TiV3Tc6Pd18O4 (P4/mmm) by ML-r2SCAN meta-GGA => minimum plasma frequency 1.67 eV
Sr2Ni4InSb3 (P-4m2) by ML-r2SCAN meta-GGA => minimum plasma frequency 3.57 eV